Ba(110) in contact with tugarinovite-structured MoO<sub>2</sub>(100) by ML-r²SCAN+rVV10 (remark: this method failed a lab check) -> work of separation 1.97 J/m²
Ti(0001) in contact with Si-terminated X1 oxyorthosilicate-structured La<sub>2</sub>SiO<sub>5</sub>(010) by ML-r²SCAN+rVV10 (remark: this method failed a lab check) -> work of separation 1.87 J/m²
Ag(001) on MgB2(10−11) (aluminium diboride structure) by ML-r²SCAN+rVV10 (remark: this method failed a lab check) -> work of separation 2.04 J/m²
RuAl(110) on La2SiO5(100) (X1 oxyorthosilicate structure) by ML-r²SCAN+rVV10 (remark: this method failed a lab check) -> work of separation 1.14 J/m²
Sb(0001) in contact with rhombohedral trifluoride-structured AlF<sub>3</sub>(01−12) by ML-r²SCAN+rVV10 (remark: this method failed a lab check) -> work of separation 0.22 J/m²
Al(111) in contact with scheelite-structured PbWO<sub>4</sub>(001) by ML-r²SCAN+rVV10 (remark: this method failed a lab check) -> work of separation 0.69 J/m²
Fe(110) on In2O3(110) (bixbyite structure) by ML-r²SCAN+rVV10 (remark: this method failed a lab check) -> work of separation 2.32 J/m²
V(110) on Na2O(110) (antifluorite structure) by ML-r²SCAN+rVV10 (remark: this method failed a lab check) -> work of separation 2.10 J/m²
Au(111) on NbB(010) (CrB structure) by ML-r²SCAN+rVV10 (remark: this method failed a lab check) -> work of separation 3.63 J/m²
K(110) on HfSiO4(101) (zircon structure) by ML-r²SCAN+rVV10 (remark: this method failed a lab check) -> work of separation 0.88 J/m²
Rh(001) in contact with ζ-Fe2N-structured Mo<sub>2</sub>C(110) by ML-r²SCAN+rVV10 (remark: this method failed a lab check) -> work of separation 4.96 J/m²
Ga(010) in contact with anti-CdI2-structured Nb<sub>2</sub>C(0001) by ML-r²SCAN+rVV10 (remark: this method failed a lab check) -> work of separation 3.65 J/m²